# Properties predicted by machine learning for known or invented materials (not simulated directly)

When Cl2NbTe2 [C2/m, monoclinic] is calculated with ML-G0W0 with spin-orbit coupling, the predicted energy band gap is 1.26 eV.
We ran ML-DD-r2SCANH with spin-orbit coupling on MgZnGeSiAsP3 [P1] and found that its predicted energy band gap is 2.02 eV.
We ran ML-HSE06 on Rb2Li3I5 [C2/m] and found that its predicted energy band gap is 4.92 eV.
When CuOPbSe [P4/nmm, tetragonal] is calculated with ML-HSE06, the predicted energy band gap is 0.00 eV.
We ran ML-HSE06 on AgHgF6 [P-1] and found that its predicted energy band gap is 1.73 eV.
When AsCs3O3 [R-3c, rhombohedral] is calculated with ML-HSE06, the predicted energy band gap is 3.96 eV.
When BeSc2Se4 [Fd-3m] is calculated with ML-HSE06 with spin-orbit coupling, the predicted energy band gap is 0.88 eV.
When PtO(NO3)2 [I-4] is calculated with ML-HSE06, the predicted energy band gap is 2.95 eV.
We ran ML-HSE06 on O23P4Sn3Sr9Zn [C2/c, monoclinic] and found that its predicted energy band gap is 3.73 eV.
When BaF7Sb [P21/c, monoclinic] is calculated with ML-HSE06, the predicted energy band gap is 6.58 eV.
We ran ML-DD-RSH-CAM with spin-orbit coupling on Ca2F2NRb [P-3m1, trigonal] and found that its predicted energy band gap is 4.01 eV.
When La6Sb2AsTe3 [Pbca] is calculated with ML-HSE06, the predicted energy band gap is 0.00 eV.
We ran ML-HSE06 on K2AgNbSe4 [Fddd] and found that its predicted energy band gap is 2.53 eV.
When GeLi2PbSSe3 [Cm, monoclinic] is calculated with ML-HSE06, the predicted energy band gap is 2.20 eV.
We ran ML-HSE06 on Ca2Lu9Be4Nb3N18 [Pmm2] and found that its predicted energy band gap is 1.22 eV.
When Ag2MgSiS4 [I-42d] is calculated with ML-evGW0, the predicted energy band gap is 3.37 eV.